Surrogate-model predictions

HfO2 (space group Pca21), B replacing a Hf atom paired with Mg replacing a Hf atom | ML-HSE06 (remark: shallow levels aren't counted) | thermodynamic -3/-4 level above the valence band 5.64 eV
SiGe, ordered as zinc blende (the real alloy is random), Pd on the Si sublattice and Sc on the Ge sublattice side by side | estimated HSE06 (remark: shallow levels aren't counted) | -1/-2 level relative to the VBM 0.91 eV
HfZrO4 (space group Pc), Ta_Zr-Zn_Zr complex, an ordered alloy | ML-HSE06 (remark: shallow levels aren't counted) | thermodynamic charge transition level (0/-1) from the valence band 1.08 eV
wurtzite AlN, C_N substitutional defect paired with the Na_Al substitutional defect at nearest-neighbour distance | ML-predicted HSE06 (remark: shallow levels aren't counted) | thermodynamic -1/-2 level above the valence band 2.19 eV
monoclinic ZrO2, first-neighbour pair formed by the Mg-on-Zr substitution and substitutional C on the Zr site | ML-HSE06 (remark: shallow levels aren't counted) | (-2/-4) level measured from the valence band maximum 4.49 eV
beta-Ga2O3 (space group C2/m), Re replacing a Ga atom beside a Mo_Ga substitution | ML-predicted HSE06 (remark: shallow levels aren't counted) | transition level above valence band (+1/0) 3.57 eV
3C-SiC, P at a site normally held by C adjacent to one Co atom in place of a host C atom | ML-estimated HSE06 (remark: shallow levels aren't counted) | ε(+3/+2) above the valence band maximum 0.16 eV
zircon, ZrSiO4, aluminum at a zirconium site paired with carbon in place of one zirconium atom | ML-estimated HSE06 (remark: shallow levels aren't counted) | E(+2/+1) − E_VBM 0.34 eV
zinc-blende ZnTe, W on the Zn sublattice and Te substituting for Zn side by side | ML-HSE06 (remark: shallow levels aren't counted) | ε(+2/+1) − E_V 0.47 eV
alpha-SnO (space group P4/nmm), nearest-neighbour configuration of P occupying one O site and Na substituting for Sn | ML-predicted HSE06 (remark: shallow levels aren't counted) | position of the +1/0 level above the VBM 0.3 eV
β-Si3N4, Ti substituting for Si and an interstitial Be atom on neighbouring sites | ML-estimated HSE06 (remark: shallow levels aren't counted) | transition level above valence band (+1/0) 3.39 eV
α-Al2O3, complex of substitutional As on the Al sublattice and C on the Al site | surrogate HSE06 (remark: shallow levels aren't counted) | energy of the 0/-1 transition above the valence band top 4.83 eV
HfSiO4 (space group I41/amd), Mg substituting for Hf and N at an interstitial site on neighbouring sites | ML-estimated HSE06 (remark: shallow levels aren't counted) | -1/-2 charge-state transition energy above the VBM 3.87 eV
cubic Sc2O3 (space group Ia-3), substitutional Zn on the Sc site in the first coordination shell of one F atom in an interstitial position | surrogate HSE06 (remark: shallow levels aren't counted) | -1/-2 ionization level above the VBM 1.75 eV
anatase TiO2, interstitial Cl next to interstitial Mn | ML-estimated HSE06 (remark: shallow levels aren't counted) | +6/+5 ionization level above the VBM 1.1 eV
GaP, defect pair of P on the Ga site and a vanadium interstitial | estimated DFT-HSE06 (remark: shallow levels aren't counted) | transition level ε(1-/2-) measured from the VBM 2.2 eV
hexagonal La2O3, complex of a chlorine interstitial and a potassium atom at an interstitial site | estimated HSE06 (remark: shallow levels aren't counted) | +3/+2 level, VBM-referenced 0.17 eV
rock-salt MgO, substitutional titanium on the magnesium sublattice beside niobium substituting for magnesium | surrogate HSE06 (remark: shallow levels aren't counted) | +3/+2 level, VBM-referenced 3.31 eV
cuprite Cu₂O, vanadium interstitial defect adjacent to a N interstitial defect | estimated DFT-HSE06 (remark: shallow levels aren't counted) | transition level above valence band (+2/+1) 0.13 eV
silicon, Bi on Si's site next to O on Si's site | ML-HSE06 (remark: shallow levels aren't counted) | ε(+1/0) referenced to the valence band edge 0.77 eV
BN (space group F-43m), Al_B-Ta_B complex | ML-predicted HSE06 (remark: shallow levels aren't counted) | location of ε(+2/+1) above the valence band edge 3.19 eV
α-quartz SiO2 (space group P3221), complex of F at a site normally held by O and the N interstitial at nearest-neighbour separation | ML-HSE06 (remark: shallow levels aren't counted) | +1/0 charge-state transition energy above the VBM 1.34 eV
bixbyite Y2O3, interstitial O and a single Zn atom replacing Y side by side | ML-HSE06 (remark: shallow levels aren't counted) | +2/+1 ionization level above the VBM 0.54 eV
rutile SnO2, complex of Sb at a Sn site and substitutional Si on the O sublattice | estimated HSE06 (remark: shallow levels aren't counted) | location of ε(+1/0) above the valence band edge 1.96 eV